V5Sb4H25C27N12 [P-1] by ML-r2SCAN+rVV10 -> predicted band gap 0.83 eV
Sc2Cr2Si2C [C2/m], (10-1) surface by ML-DFT-LDA -> workfunction 4.01 eV
Os(10-10)–1L-α-In<sub>2</sub>Se<sub>3</sub> (tetrahedral In down) interface by ML-r2SCAN+rVV10 with HSE06 band edges (remark: this method failed a lab check) -> electron injection barrier 0.22 eV
film of Pt(001) on LaAlO<sub>3</sub>(10−14) by ML-r2SCAN+rVV10 (remark: this method failed a lab check) -> W<sub>sep</sub> 1.52 J m-2